{"formula": "ErSbSe3", "sg": "P21/m", "case": "(001) surface", "xc": "ML-r2SCAN", "remark": "4f levels left out", "ionization potential [eV]": 5.77}